compound & space group & case & method & change in total magnetic moment [Bohr magnetons] \\
\hline
MnBO3 & C2/c & neutral Mn vacancy, Mn-rich & ML-r2SCAN+U & -5.63 \\